Estimated by a model fitted to DFT

Compound  Symmetry  System  Method  Remark  Result
4H-SiC  -  K_i-Ba_C pair  surrogate HSE06  -  binding energy of the complex (positive = bound) for Ba_C^{-} + K_i^{+} ⇌ (Ba_C-K_i)^{0} 1.09 eV
monoclinic HfO2  P2_1/c, #14  N_i-La_Hf pair  ML-predicted HSE06  -  binding energy of the complex (positive = bound) for EF at midgap 0.18 eV
beta-Ga2O3  -  O_i-F_i pair  ML-predicted HSE06  shallow levels aren't counted  donor level (0/+) above Ev 0.98 eV
monoclinic ZrO2  P21/c  Al on Zr's site next to interstitial Fe  ML-HSE06  -  binding energy of the complex (positive = bound) for neutral pair from neutral constituents 3.77 eV
Si  -  Li_i-As_Si pair  ML-predicted HSE06  -  binding energy of the complex (positive = bound) for EF at the VBM -0.47 eV
wurtzite AlN  P63mc  As on Al's site next to a vacancy of N  ML-estimated HSE06  -  binding energy of the complex (positive = bound) for As_Al^{2-} + V_N^{-} ⇌ (As_Al-V_N)^{3-} 3.04 eV
alpha-Al2O3  -  C_O-Be_Al pair  surrogate HSE06  -  binding energy of the complex (positive = bound) for neutral pair from neutral constituents 2.75 eV
LiTaO3  R3c  Zr migration by the interstitial mechanism, rhombohedral, charge +4  ML-estimated r2SCAN  -  migration barrier 3.48 eV
beta-Si3N4  P6_3/m, #176  Re_Si-O_N pair  surrogate HSE06  shallow levels aren't counted  triple acceptor level (3-/2-) above Ev 5.32 eV
hafnium zirconium oxide (HfZrO4)  Pc, #7  Sc_Hf-Be_Zr pair, an ordered alloy  estimated HSE06  -  binding energy of the complex (positive = bound) for Be_Zr^{0} + Sc_Hf^{-} ⇌ (Be_Zr-Sc_Hf)^{-} 0.77 eV
C  Fd-3m, #227  Co_i-P_C pair  estimated HSE06  -  binding energy of the complex (positive = bound) for P_C^{0} + Co_i^{0} ⇌ (P_C-Co_i)^{0} 1.89 eV